# Values estimated by a neural network (not first-principles results)

ML-r2SCAN+rVV10 run on GaLaTe2 [#11], (10-1) face finished: surface energy per unit area = 0.56 J/m²
ML-DFT-PBEsol run on Ni6ScGe [#123], (112) face finished: surface energy per unit area = 2.01 J/m²
ML-DFT (r2SCAN) run on Ti3B4 [F-43m], (331) surface finished: surface energy per unit area = 3.28 J/m²
ML-DFT (r2SCAN) run on indium monosulfide [#140], (321) face finished: surface energy per unit area = 0.29 J/m²
ML-DFT (r2SCAN) run on MoTl2O6 [#61], (010) face finished: surface energy per unit area = 0.53 J/m²
ML-DFT (r2SCAN) run on Ga4Sb3As [#5], (001) face finished: surface energy per unit area = 0.68 J/m²
ML-DFT (r2SCAN) run on V4Al7MnNa7S22 [#2], (111) face finished: surface energy per unit area = 0.48 J/m²
ML-DFT (r2SCAN) run on Ru2Fe5 [#166], (0001) face finished: surface energy per unit area = 2.75 J/m²
ML-DFT (r2SCAN) run on Cu9Mg2Pr [#194], (10-12) face finished: surface energy per unit area = 1.40 J/m²
ML-DFT (r2SCAN) run on SnTi2N4 [R-3], (0001) surface finished: surface energy per unit area = 1.27 J/m²
ML-r2SCAN+U run on Mn2SiO5 [#2], (011) face finished: surface energy per unit area = 0.94 J/m²
ML-DFT (r2SCAN) run on Mo2NbN2 [#194], (10-12) face finished: surface energy per unit area = 2.66 J/m²
ML-r2SCAN+rVV10 run on Pt3Te8 [R-3], (2-1-13) surface finished: surface energy per unit area = 0.50 J/m²
ML-DFT (r2SCAN) run on OsPd [#189], (11-21) face finished: surface energy per unit area = 2.21 J/m²
ML-r2SCAN+U run on ZnScF5 [#82], (110) face finished: surface energy per unit area = 0.53 J/m²
ML-DFT (r2SCAN) run on AuPd2O4 [#88], (001) face finished: surface energy per unit area = 1.44 J/m²